Estimated by a model fitted to DFT

When diffusion of interstitial germanium in zircon-type ZrSiO$_4$ (net charge 0) is calculated with ML-estimated HSE, the migration barrier is 0.42 eV.
When diffusion of interstitial silicon in tetragonal zirconium oxide (doubly negative) is calculated with ML-HSE, the migration barrier is 1.24 eV.